| compound | space group | theory | Fermi-level density of states [per eV per atom] |
|---|---|---|---|
| orthorhombic Ca$_2$Ag$_3$Al$_4$Sn$_2$ | Cmmm, orthorhombic | ML-DFT (r2SCAN) | 0.309 |